Estimates for ideal, clean interfaces

Pm-3m HfRu (111)/Ibam Ba₂ZnAs₂ (110)
functional: ML-r²SCAN+rVV10
remark: this method failed a lab check: work of separation
work of separation W_sep: 1.6 J m⁻²

P4₂/mnm SnO₂ (101)/C2/c Nb₂O₅ (100)
functional: ML-r²SCAN+rVV10
work of separation W_sep: 3.04 J m⁻²

I4/mmm CaO2(001) on P42/mcm AgTaF6(001)
functional: ML-r²SCAN+rVV10
work of separation W_sep: 0.48 J m⁻²

Cmcm CaTi₂O₄ (001)/P6₃mc MgTe (10-10)
functional: ML-r²SCAN+rVV10
remark: this method failed a lab check: work of separation
work of separation W_sep: 0.95 J m⁻²

Fm-3m NbC (100)/P4₂/mnm SnO₂ (110)
functional: ML-r²SCAN+rVV10
remark: this method failed a lab check: work of separation
work of separation W_sep: 1.18 J m⁻²

Fd-3m Ag₂MoO₄ (110)/Fm-3m CaF₂ (110)
functional: ML-r²SCAN+rVV10
work of separation W_sep: 0.6 J m⁻²

interface between La (111) and La-terminated La₂SiO₅ (010)
functional: ML-r²SCAN+rVV10
remark: this method failed a lab check: a work of adhesion's change between two substrates
work of separation W_sep: 1.27 J m⁻²

P4₂/mnm CoGa₃ (001)/P6₃/mmc Pr (0001)
functional: ML-r²SCAN+rVV10
work of separation W_sep: 2.86 J m⁻²

Im-3m Mo (110)/P2₁/c La₂Si₂O₇ (011)
functional: ML-r²SCAN+rVV10
remark: this method failed a lab check: work of separation
work of separation W_sep: 0.99 J m⁻²

C2/c Ta₂O₅ (100)/R-3c IrF₃ (01-12)
functional: ML-r²SCAN+rVV10
work of separation W_sep: 1.37 J m⁻²

Fm-3m Al (111)/P6₃/mcm Y₅Ge₃ (0001)
functional: ML-r²SCAN+rVV10
work of separation W_sep: 1.93 J m⁻²

P-4m2 InGaP₂ (100) [zincblende (110)]/Pnma SrSnO₃ (001)
functional: ML-r²SCAN+rVV10
work of separation W_sep: 1.49 J m⁻²

Fm-3m HoS (100)/P6/mmm YB₂ (11-20)
functional: ML-r²SCAN+rVV10
work of separation W_sep: 1.81 J m⁻²

P-3m1 Ta₂C (01-11)/Pm-3m Po (100)
functional: ML-r²SCAN+rVV10
work of separation W_sep: 1.64 J m⁻²

Fm-3m Ni (100)/R-3m B (01-12)
functional: ML-r²SCAN+rVV10
remark: this method failed a lab check: work of separation
work of separation W_sep: 4.86 J m⁻²

R3m ZrCl₂ (0001)/Fm-3m CaF₂ (111)
functional: ML-r²SCAN+rVV10
work of separation W_sep: 0.23 J m⁻²

P4/mmm SrNb₄O₆ (001)/Fm-3m PbS (110)
functional: ML-r²SCAN+rVV10
remark: this method failed a lab check: work of separation
work of separation W_sep: 0.93 J m⁻²

P4₂/mnm Ti₂N (210)/R-3m PdCoO₂ (01-12)
functional: ML-r²SCAN+rVV10
work of separation W_sep: 3.89 J m⁻²

Pm-3m RuAl(110) on R-3 In6WO12(12-3-1)
functional: ML-r²SCAN+rVV10
remark: this method failed a lab check: work of separation
work of separation W_sep: 2.46 J m⁻²

I4/mmm Pa (101)/P4/mbm Nb₃Si₂ (100)
functional: ML-r²SCAN+rVV10
work of separation W_sep: 4 J m⁻²

Fm-3m MnSe (100)/R-3c LaAlO₃ (01-12)
functional: ML-r²SCAN+rVV10
work of separation W_sep: 1.23 J m⁻²

P212121 ZnO2H2(001) on Fm-3m ZrO2(110)
functional: ML-r²SCAN+rVV10
work of separation W_sep: 1.71 J m⁻²

Fdd2 Y₃Ge₅ (011)/Pnma Ir₃Si₄ (100)
functional: ML-r²SCAN+rVV10
work of separation W_sep: 2.49 J m⁻²

Fd-3m LaMg₂ (111)/Fm-3m ZrB₁₂ (111)
functional: ML-r²SCAN+rVV10
work of separation W_sep: 4.58 J m⁻²